Read every value below as a machine-learned estimate of what the stated method would give, not as a calculation or measurement. Some random noise has been added.

We report the estimated r2SCAN work of separation for the In(101)/V-ended VB2(0001) (aluminium diboride structure) stack with 7.2e14 atoms/cm² of C between the layers (remark: not checked against measurements) as 1.67 J/m².
Estimated interfacial work of separation (both surfaces relaxed, impurity retained by the one that binds it more strongly) for orthorhombic perovskite-type YAlO3(010) coated with W(110), with 1/4 ML of N at the boundary (remark: this method failed a lab check: a work of adhesion's change between two substrates) (estimated r2SCAN+rVV10): 2.51 J/m².
At the estimated r2SCAN level, the relaxed separation work (lower of the values for leaving the impurity on the film or on the substrate) for the Au(111)/Ta3N5(011) (pseudobrookite structure) junction incorporating Cl at an areal density of 7.1 nm^-2 (remark: not checked against measurements) is 0.47 J/m2.
The estimated r2SCAN prediction for the film-substrate work of separation (including relaxation, with the impurity remaining on the surface where it is more stable) of Sb(0001) on CaF2(111) (fluorite structure) with 5.2e14 atoms/cm² of H trapped beneath the film (remark: not checked against measurements) is about 0.0 J/m².
Density functional theory with estimated r2SCAN puts the relaxed film-substrate work of separation for the Pb(001)/lithium niobate-type LiNbO3(11-20) stack with H at a coverage of 1.57 ML between the layers (remark: not checked against measurements) at 0.14 J/m2.
At the estimated r2SCAN level, the relaxed separation work (lower of the values for leaving the impurity on the film or on the substrate) for W(110) on orthorhombic perovskite-type LaScO3(100) with Cl at a coverage of 0.58 ML between them (remark: not checked against measurements) is about 0.1 J/m2.
For a film of Os(0001) on RuSi(110) (caesium chloride structure) with F at 7.2 atoms per nm² at the interface (remark: not checked against measurements), the relaxed interfacial work of separation at the estimated r2SCAN level of theory is 0.32 J/m2.
The estimated r2SCAN+rVV10 prediction for the relaxed separation work (lower of the values for leaving the impurity on the film or on the substrate) of a layer of Sb(0001) on a substrate of ruthenium diboride-type RuB2(110) with S at 3.8 atoms per nm² sandwiched between them (remark: this method has passed no lab check, and failed one on pairs that react) is about 0.45 J/m².
According to estimated r2SCAN+rVV10, the work of separation (relaxed separated slabs minus the joined interface, per unit area, with the impurity on its preferred side) for Pd(001) on BaO-ended cubic perovskite-type BaTiO3(001) with 1 ML of Mn where the two meet (remark: this method failed a lab check: a work of adhesion's change between two substrates) equals 1.7 J/m2.
